ML-r2SCAN+U gives a (101̄) slab of monoclinic K₂Sc₂B₂TeO₁₀ (P2₁/c) (from the bulk band edges) an ionization energy of 6.24 eV.